Properties predicted by machine learning for known or invented materials (not calculations):

formula  functional  remark  ΔVt [V]
(Gd,Ca)Ox-inserted amorphous SiO2/HfO2 (inserted cations: 75% Gd, 25% Ca)  ML-r2SCAN  a learned potential made the glass; this method failed a lab check; the HfO2 is largely crystalline  -0.592
amorphous SiO2/HfO2 with an oxide layer of 75% Sc and 25% Mg  ML-r2SCAN  a learned potential made the glass; this method failed a lab check; the HfO2 is largely crystalline  -0.185
(Mo,Gd)Ox-inserted amorphous SiO2/HfO2 (inserted cations: 75% Mo, 25% Gd)  ML-r2SCAN  a learned potential made the glass; this method failed a lab check; the HfO2 is largely crystalline  -0.271
stack with a mixed oxide of silver (50%) and magnesium (50%) between amorphous SiO2 and amorphous HfO2 at a coverage of 10.9×10¹⁴ cations/cm²  ML-r2SCAN  a learned potential made the glass; this method failed a lab check; the HfO2 is largely crystalline  -0.789